ML-r2SCAN+rVV10 gives LiBe2GaSe4 (I-4) an electron density-of-states effective mass of 0.68 m₀.